# Properties predicted by machine learning for possibly hypothetical materials

We ran ML-r2SCAN on Cs₅Mn₃Tl₂H₁₈Ir₃ [#1] (temperature: 300) and found that its average LTC at room temperature excluding isotope scattering, from r2SCAN Boltzmann transport calculations is 0.79 W m⁻¹ K⁻¹. When the Fe (110)/TaB (101) interface is calculated with ML-r2SCAN+rVV10 (remark: this method failed a lab check), the work of separation is 4.51 J/m².